Estimated by a model fitted to DFT

Formula & Symmetry & Case & Functional & Remark & Result \\
\hline
hexagonal boron nitride & - & Li substitutional on B next to a Cl interstitial defect (Li$_\text{B}$–Cl$_\text{i}$) & surrogate hybrid DFT (HSE06) & - & binding energy E$_b$ (neutral pair from neutral constituents, > 0 is attractive) 4.92 eV \\
hexagonal gallium mononitride & - & Al substitutional on Ga next to a Ti substitutional on Ga (Al$_\text{Ga}$–Ti$_\text{Ga}$) & ML-hybrid DFT (HSE06) & - & binding energy E$_b$ (Al$_\text{Ga}$ (q = 0) + Ti$_\text{Ga}$ (q = 0) ⇌ (Al$_\text{Ga}$–Ti$_\text{Ga}$) (q = 0), > 0 is attractive) 0.01 eV \\
diamond-cubic germanium & - & substitutional Mg atom next to a substitutional P atom (Mg$_\text{Ge}$–P$_\text{Ge}$) & surrogate hybrid DFT (HSE06) & - & binding energy E$_b$ (Mg$_\text{Ge}$ (q = -2) + P$_\text{Ge}$ (q = +1) ⇌ (Mg$_\text{Ge}$–P$_\text{Ge}$) (q = -1), > 0 is attractive) 1.09 eV \\
sapphire (aluminum(III) oxide) & - & C substitutional on O next to a vacancy on the Al sublattice (C$_\text{O}$–V$_\text{Al}$) & estimated hybrid DFT (HSE06) & - & binding energy E$_b$ (C$_\text{O}$ (q = +2) + V$_\text{Al}$ (q = -3) ⇌ (C$_\text{O}$–V$_\text{Al}$) (q = -1), > 0 is attractive) 4.04 eV \\
monoclinic ZrO2 & P21/c & Hf on Zr's site next to Zn on Zr's site & surrogate hybrid DFT (HSE06) & - & binding energy E$_b$ (Hf$_\text{Zr}$ (q = 0) + Zn$_\text{Zr}$ (q = +1) ⇌ (Hf$_\text{Zr}$–Zn$_\text{Zr}$) (q = +1), > 0 is attractive) 0.04 eV \\
monoclinic HfO2 & P21/c & Y on Hf's site next to interstitial K & ML-estimated hybrid DFT (HSE06) & shallow levels aren't counted & (2−/0) transition level above the valence band 5.68 eV \\
InGaZnO$_4$ (indium gallium zinc oxide) & P2/m, #10 & P substitutional on Ga next to a Zn antisite on the Ga site (P$_\text{Ga}$–Zn$_\text{Ga}$), ordered alloy & estimated hybrid DFT (HSE06) & - & binding energy E$_b$ (E$_F$ at the CBM, > 0 is attractive) 0.78 eV \\
wurtzite AlN & P63mc & Zr on Al's site next to interstitial Co & ML-estimated hybrid DFT (HSE06) & - & binding energy E$_b$ (neutral pair from neutral constituents, > 0 is attractive) 1.15 eV \\